compound; symmetry; system; functional; percentage of lattice thermal conductivity from wave-like tunnelling
orthorhombic CaZnGeS4; Ama2; at a temperature of 300 K; ML-r²SCAN+rVV10; 11
tetragonal LaTa7TeO22; I4/mcm; at a temperature of 300 K; ML-r2SCAN; 19
monoclinic KLiBeH4; P21/m; at a temperature of 300 K; ML-r2SCAN; 21
monoclinic Sm2GeO5; P21/c; at a temperature of 300 K; ML-r2SCAN; 16